Estimates for ideal, clean interfaces

1. trigonal HfTe2 (0001)/α-Al (100) stack: estimated r2SCAN+rVV10 work of separation 0.43 J/m²
2. Ag (001)/MgB2 (10−11) stack: estimated r2SCAN+rVV10 (remark: this method has passed no lab check, and failed one on pairs that react) work of separation 2.02 J/m²
3. tetragonal CuAl2 (101)/half-Heusler YPtSb (110) stack: estimated r2SCAN+rVV10 (remark: this method failed a lab check: work of separation) work of separation 2.04 J/m²
4. cubic ScPtSb (110)/t-ZrO2 (100) stack: estimated r2SCAN+rVV10 work of separation 1.49 J/m²